Learned estimates of DFT results for materials that may not exist.

We ran ML-r2SCAN+U on AgCoAlF6 [P-31c] and found that its CBM effective mass is 0.7 m_e.

When rhombohedral NdCuO3 [R-3c, rhombohedral] is calculated with ML-r2SCAN+U, the CBM effective mass is 1.2 m_e.

We ran ML-r2SCAN+rVV10 on monoclinic NaTaSe3 [P2/c, monoclinic] and found that its CBM effective mass is 0.9 m_e.

We ran ML-r2SCAN+rVV10 on tetragonal LiAgCl2 [P-4m2, tetragonal] and found that its CBM effective mass is 0.4 m_e.

When monoclinic Cu3Np2PuSe6 [C2/m, monoclinic] is calculated with ML-r2SCAN+rVV10, the CBM effective mass is 10 m_e.

When monoclinic caesium cadmium bromide [C2/m, monoclinic] is calculated with ML-r2SCAN+U+rVV10, the CBM effective mass is 0.4 m_e.

When monoclinic dimethyltellurium diiodide [C2/c, monoclinic] is calculated with ML-r2SCAN+rVV10, the CBM effective mass is 0.7 m_e.

We ran ML-r2SCAN+U on rhombohedral Ni2SnPdF10 [R-3, rhombohedral] and found that its CBM effective mass is 11 m_e.

We ran ML-r2SCAN on Tl2Se2O7 [C2/m] and found that its CBM effective mass is 0.8 m_e.

We ran ML-r2SCAN on rhombohedral ordered K0.8Na0.2H [R-3m, rhombohedral] and found that its CBM effective mass is 0.6 m_e.

We ran ML-r2SCAN on cubic LiHfPtGa [F-43m, cubic] and found that its CBM effective mass is 1.3 m_e.

When triclinic CaYAgTe2S [P-1, triclinic] is calculated with ML-r2SCAN+rVV10, the CBM effective mass is 0.6 m_e.

We ran ML-r2SCAN on RbTeNbO6 [Imma] and found that its CBM effective mass is 0.9 m_e.

When triclinic C18H46Br2Nb2O2Si2 [P-1, triclinic] is calculated with ML-r2SCAN+rVV10, the CBM effective mass is 23 m_e.

We ran ML-r2SCAN+rVV10 on triclinic C14H10Be2Se2 [P-1, triclinic] and found that its CBM effective mass is 3 m_e.

When orthorhombic Sr2Ca4Bi2MgSiO6 [Cmcm, orthorhombic] is calculated with ML-r2SCAN, without spin-orbit coupling, over all directions, the CBM effective mass is 0.5 m_e.

When CsMn2Mo2F11 [P-1] is calculated with ML-r2SCAN+U, the CBM effective mass is 1.2 m_e.

We ran ML-r2SCAN+rVV10 on orthorhombic BiIn2Se4H [Pnma, orthorhombic] and found that its CBM effective mass is 0.4 m_e.

We ran ML-r2SCAN+rVV10 on monoclinic C4H8ClN3O [P21/c, monoclinic] and found that its CBM effective mass is 5 m_e.

When tetragonal Ca2PbSnTe4 [I-4m2, tetragonal] is calculated with ML-r2SCAN+rVV10, the CBM effective mass is 0.16 m_e.

We ran ML-r2SCAN+U on monoclinic CuAs(PO4)2 [P21/m, monoclinic] and found that its CBM effective mass is 1.6 m_e.

When RbNa4Br5 [Immm] is calculated with ML-r2SCAN+rVV10, the CBM effective mass is 0.4 m_e.

We ran ML-r2SCAN on trigonal BaSbAsO6 [P312, trigonal] and found that its CBM effective mass is 0.5 m_e.

We ran ML-r2SCAN+rVV10 on hexagonal RbNdS2 [P63/m, hexagonal] and found that its CBM effective mass is 0.6 m_e.

When rhombohedral Ca3P2Te2S4 [R-3m, rhombohedral] is calculated with ML-r2SCAN+rVV10, the CBM effective mass is 0.4 m_e.

We ran ML-r2SCAN+rVV10 on triclinic C18H20Ag2N8 [P-1, triclinic] and found that its CBM effective mass is 4 m_e.

When rhombohedral KNa7AcNd7Se16 [R-3m, rhombohedral] is calculated with ML-r2SCAN+rVV10, the CBM effective mass is 0.6 m_e.

When monoclinic nickel(II) perrhenate [C2/m, monoclinic] is calculated with ML-r2SCAN+U+rVV10, the CBM effective mass is 4 m_e.

When monoclinic C8H7CuF3N4O4S [Cc, monoclinic] is calculated with ML-r2SCAN, the CBM effective mass is 24 m_e.

We ran ML-r2SCAN+rVV10 on monoclinic Bi3IrS6 [P21/m, monoclinic] and found that its CBM effective mass is 0.6 m_e.

When monoclinic lead pyroarsenate [C2/m, monoclinic] is calculated with ML-r2SCAN, the CBM effective mass is 0.6 m_e.

We ran ML-r2SCAN+rVV10 on C6H18F4GeP2 [P21/c] and found that its CBM effective mass is 2.1 m_e.